These calculated values have been blurred a little, so none is exact.

Approximate HSE06 predicts the metastable (3-/2-) triple acceptor level above the valence band for the P–vacancy complex (P_Si–V_Si) in hafnon (HfO4Si) (remark: P_Si–v_Si(-3) may not be converged; P_Si–v_Si can rearrange into a lower defect) to be 2.55 eV.
Result for an oxygen–zirconium divacancy (V_O–V_Zr) in monoclinic O2Zr (P21/c, no. 14), approximate HSE06 level, metastable (2-/-) double acceptor level above the valence band: about 0.93 eV.
According to approximate r²SCAN, the metastable (0/+) donor level above the valence band for the H–O complex (H_i–O_i) in β-Ga2O3 (C2/m, no. 12) (remark: the host may rearrange around H_i–O_i(0)) equals 1.95 eV.
Approximate HSE06 | Ge on La's site next to interstitial O in hexagonal La2O3 (P-3m1) | metastable (0/+) donor level above the valence band | 2.1 eV
Modelling the F–N complex (F_C–N_C) in 4H-CSi with approximate HSE06, one finds that the metastable (2+/3+) triple donor level above the valence band is about 0.71 eV.
